Surrogate-model predictions for known or invented materials (not first-principles results):

ML-r²SCAN+rVV10 with HSE06 band edges predicts that a BaF$_{2}$(110) (Fm$\bar{3}$m)/Rb$_{2}$Te(111) (Fm$\bar{3}$m) heterostructure has a conduction-band offset (film minus the substrate) of 1.6 eV.